# Approximate values from a learned model for known or invented materials

| crystal | symmetry | method | reflectance (450 nm) [%] |
|---|---|---|---|
| Ga7B | #215 | ML-r2SCAN | 77.0 |
| YNi2Al5 | #139 | ML-r2SCAN | 49.6 |
| BaPt2O4 | #88 | ML-r2SCAN | 11.9 |
| AuGa2S4 | P-42m | ML-r2SCAN | 17.5 |
| ordered Ta2Ga0.5Al0.5 | #97 | ML-r2SCAN | 50.9 |
| Mn18B3Pd2Se10 | #2 | ML-r2SCAN | 38.5 |
| Th4Ge3Se | #38 | ML-r2SCAN | 42.4 |
| Pd3Cu2Sc | P4/mmm | ML-r2SCAN | 51.6 |
| ScAu2Al2 | #127 | ML-r2SCAN | 52.4 |
| Ga6Fe2Co3Ag3Au12 | #136 | ML-r2SCAN | 60.8 |
| Zr3Au5 | #123 | ML-r2SCAN | 46.3 |
| Sc2Hf3Ge | P-3m1 | ML-r2SCAN | 48.8 |
| Zr5Ge2Bi2 | #64 | ML-r2SCAN | 42.7 |
| Ca3Ga7Fe3Sb2Pt3 | #123 | ML-r2SCAN | 50.6 |
| Ga9Si5 | #167 | ML-r2SCAN | 68.8 |
| CaY2Mg6Ag8Au4 | #71 | ML-r2SCAN | 62.6 |
| VNi2Ru | I-4m2 | ML-r2SCAN | 68.9 |
| CaZr2Pt3 | #123 | ML-r2SCAN | 33.7 |
| Mg2Pd8As | Immm | ML-r2SCAN | 53.9 |
| La2Ta4CoSi3 | #63 | ML-r2SCAN | 48.2 |
| SrCr3Ga2 | C2/m | ML-r2SCAN | 48.1 |
| ZrTiMoCu | F-43m | ML-r2SCAN | 54.5 |
| Y2MgInC | #123 | ML-r2SCAN | 43.8 |
| Y4AsNSe2 | #10 | ML-r2SCAN | 23.5 |